Surrogate-model predictions

At the estimated r2SCAN+rVV10 level, HgIn (01-12) on top of SrMg2Bi2 (10-11) (remark: this method failed a lab check: work of separation) shows a work of separation (WoS) of 0.72 J m-2. At the estimated r2SCAN+rVV10 level, the AgMg (110)/Na2O (110) (antifluorite type) interface (remark: this method failed a lab check: a work of adhesion's change between two substrates) shows an interfacial cleavage energy of 1.14 J m-2. At the estimated r2SCAN+rVV10 level, Mo3Ge (100) on top of RuGe (100) (remark: this method failed a lab check: work of separation) shows a work of separation (WoS) of 4.63 J m-2. According to estimated r2SCAN+rVV10, Pm-3m PaIr3(100) on Pnma CoB(210) has a work of separation (WoS) of 4.77 J m-2. At the estimated r2SCAN+rVV10 level, cubic CuI (100) on top of YF3 (010) shows a work of separation (WoS) of 0.23 J m-2. At the estimated r2SCAN+rVV10 level, β-W (100) on top of cubic C (100) (remark: this method failed a lab check: work of separation) shows a work of separation (WoS) of 4.69 J m-2. At the estimated r2SCAN+rVV10 level, ZnPdF6 (0001) on top of PbS (111) shows a work of separation (WoS) of 1.2 J m-2. At the estimated r2SCAN+rVV10 level, ScRh3 (100) on top of Hf3Al3C5 (0001) shows a work of separation (WoS) of 4.74 J m-2.